Predictions of a model fitted to DFT for real and hypothetical materials (not first-principles results):

crystal, symmetry, case, theory, remark, result
CaNiFeO5 (calcium nickel iron oxide), P2_1/c, -, ML-r2SCAN+U, -, bulk modulus 102 GPa
Ir3Al on amorphous HfO2 with 4.5 O/nm² between them, -, -, ML-r2SCAN meta-GGA, a learned potential made the glass, unrelaxed interfacial separation energy per unit area 3.2 J m-2
CdTi(BO3)2, R-3, "neutral O-site vacancy (V_O), O-rich chemical potentials", ML-HSE06 hybrid DFT, -, energy of formation 5.7 eV
TaVO5 (tantalum vanadium oxide), P2_1/m, -, ML-r2SCAN+rVV10, -, estimated bandgap energy 2.5 eV
In2FeCrO6 (indium iron chromium oxide), R3, -, ML-r2SCAN+U, -, bulk modulus 194 GPa
wurtz-stannite Ag2CdSiS4, -, "(110) slab, from the bulk band edges", ML-r2SCAN meta-GGA, -, ionization energy 5.6 eV
monolayer GeS on Nb2CS2, -, -, ML-r2SCAN+rVV10, -, unrelaxed separation energy per unit area 0.3 J m-2
cubic SrTiO3 (100) on a monoclinic ScAl3N4 (010) [wurtzite (11-20)] substrate, -, -, ML-r2SCAN+rVV10 with HSE06 band edges, -, Ev(SrTiO3) - Ev(ScAl3N4) -0.8 eV
BaBi2Fe2O7 (barium bismuth iron oxide), I4/mmm, -, ML-r2SCAN+U and HSE06, -, static dielectric constant ε0 57
"crystalline NbTaC2/a-ZrO2, with 4.5 interfacial O atoms per nm²", -, -, ML-r2SCAN meta-GGA, a learned potential made the glass, unrelaxed interfacial separation energy per unit area 3.4 J m-2
"amorphous Al–Cu–Ge alloy (52 at.% Al, 43 at.% Cu and 5 at.% Ge)", -, -, ML-r2SCAN meta-GGA, a learned potential made the glass, density (d) 5.2 g/cm³
In2Al3As5, P2/c, -, ML-r2SCAN meta-GGA, -, bulk modulus 64 GPa